trigonal V3OsBe8(11-20) surface (P3m1) | ML-r2SCAN meta-GGA | E_surf 3.23 J m⁻²
rhombohedral SrLa2Si2Te2(10-17) surface (R-3m) | ML-r2SCAN meta-GGA | E_surf 0.55 J m⁻²
hexagonal Sc4Be3Si5(10-10) surface (P-6m2) | ML-r2SCAN meta-GGA | E_surf 1.62 J m⁻²
Ca2RuF8 (C2/m), (110) surface | ML-r2SCAN meta-GGA | E_surf 0.43 J m⁻²